Learned estimates of DFT results for possibly hypothetical materials.

When glassy Ta$_{24.6}$Ba$_{6.9}$O$_{68.5}$ is calculated with ML-r2SCAN+rVV10 (remark: a learned potential made the glass), the ΔE$_{form}$ is -3.14 eV per atom.
We ran ML-r2SCAN meta-GGA on amorphous Mo56Te24Mg20 (remark: a learned potential made the glass) and found that its ΔE$_{form}$ is 0.11 eV per atom.